# Properties predicted by machine learning for real and hypothetical materials (not first-principles results)

According to ML-r2SCAN+U shifted to the HSE06 gap, MgZnO3 (Pnma) has an absorption threshold for vertical transitions at α = 1 μm⁻¹ of 3.1 eV.

At the ML-r2SCAN+rVV10 shifted to the HSE06 gap level, C22H24N4O8 (P-1) shows an absorption threshold for vertical transitions at α = 1 μm⁻¹ of 3.4 eV.

At the ML-r2SCAN+rVV10 shifted to the HSE06 gap level, Ba2Na2Hg3I4Cl4 (R3m) shows an absorption threshold for vertical transitions at α = 1 μm⁻¹ of 2.8 eV.

According to ML-r2SCAN shifted to the HSE06 gap + SOC, Ac2SiAt2 (R-3m) has an absorption threshold for vertical transitions at α = 1 μm⁻¹ of 0.7 eV.